| Compound | Symmetry | Theory | Unscreened Drude plasma frequency ħω_p [eV] |
|---|---|---|---|
| Au₂Si₈Ga | P2₁2₁2₁, #19 | ML-r2SCAN | 2.52 |